ML-r²SCAN+rVV10 gives amorphous 62PbO-29ZrO₂-9BaO (mol%) (remark: a learned potential made the glass) a material density of 7.06 g/cc.
ML-r²SCAN+rVV10 predicts that a-B₃₆P₂₁Se₄₃ (remark: a learned potential made the glass) has a material density of 3.61 g/cc.
ML-r²SCAN+rVV10 predicts that a-Zn₉In₄Te₈₇ (remark: a learned potential made the glass) has a material density of 5.70 g/cc.
ML-r²SCAN+rVV10 gives amorphous 64.6SiO₂-26.6La₂O₃-8.9ZrO₂ (mol%) (remark: a learned potential made the glass) a material density of 4.50 g/cc.
ML-r²SCAN+rVV10 gives amorphous Mo49Zr37Si14 oxide (remark: a learned potential made the glass) a material density of 4.68 g/cc.
ML-r²SCAN+rVV10 predicts that amorphous La41Si39Ta20 oxynitride with 35% N (remark: a learned potential made the glass) has a material density of 5.82 g/cc.
ML-r²SCAN+rVV10 predicts that amorphous Ga25P23Te33Se19 (remark: a learned potential made the glass) has a material density of 4.72 g/cc.
ML-r²SCAN+rVV10 gives amorphous 56.2ZnO-35.7CaO-8.1B₂O₃ (mol%) (remark: a learned potential made the glass) a material density of 4.15 g/cc.
ML-r²SCAN+rVV10 gives amorphous 49.4TiO₂-17.6Sc₂O₃-32.9ZrO₂ (mol%) (remark: a learned potential made the glass) a material density of 4.41 g/cc.
ML-r²SCAN+rVV10 predicts that a-Si₁₅Se₆₈S₁₇ (remark: a learned potential made the glass) has a material density of 3.46 g/cc.
ML-r²SCAN predicts that a-P₅₇B₃₂Si₁₁ (remark: a learned potential made the glass) has a material density of 3.61 g/cc.
ML-r²SCAN+rVV10 gives amorphous B77P15Si8 oxide (remark: a learned potential made the glass) a material density of 2.08 g/cc.
ML-r²SCAN+rVV10 predicts that amorphous 87.6SiO₂-7.9K₂O-4.5P₂O₅ (mol%) (remark: a learned potential made the glass) has a material density of 2.24 g/cc.
ML-r²SCAN+rVV10 gives amorphous Si77Zr12Co11 oxide (remark: a learned potential made the glass) a material density of 2.71 g/cc.
ML-r²SCAN+rVV10 predicts that amorphous Lu65Nb35 oxide (remark: a learned potential made the glass) has a material density of 7.59 g/cc.
ML-r²SCAN+rVV10 predicts that a-Sn₁₇In₉Te₃₃Se₄₁ (remark: a learned potential made the glass) has a material density of 5.49 g/cc.